Estimates, from a fitted model

For each compound: ML-estimated bandgap [eV]; ML-estimated Debye temperature [kelvin]
monoclinic Ba2Zn2Cu2S5 (barium zinc copper sulfide) (C2/m), 2.28, 288
Sc9Ni2Ga3S20 (scandium nickel gallium sulfide), 1.54, 374
KGePBr6, 2.68, 131
Cs0.04Cu0.96I (cesium copper iodide), 3.09, 158
monoclinic NaAlS3 (sodium aluminum sulfide) (P21/c), 3.05, 274
Ga1.82Cu0.18Se2.7, 1.95, 241
Na3ScGe2O7, 5.01, 460
DyNd3Hf2B4O16, 5.47, 464
In0.74Ga0.26Sb0.11As0.89, 0.46, 255
Sr3Se4, 1.89, 226
Cr0.17Mn0.83S (chromium manganese sulfide), 2.02, 308
Ag2O0.03Te0.97, 0.15, 151
tetragonal Bi0.3La0.7AgOSe (P4/nmm), 1.56, 227
cubic Na0.05Li0.95I (sodium lithium iodide) (Fm-3m), 5.93, 195
Al0.1Cd0.9Sb0.18Te0.82, 1.29, 166
Rb5ScTiAs4, 1.01, 169
Pb0.99Ba0.01S, 0.43, 189
K3GaC6O6, 3.56, 314
CsEuGeSe4, 1.43, 147
Al2TeGe, 1.64, 302
Sr2V2Te2O11, 3.08, 321
YbSiBiO5, 3.67, 386
Rb3Li4B7S14, 3.56, 233
Zn0.9Fe0.1Se (zinc iron selenide), 2.50, 261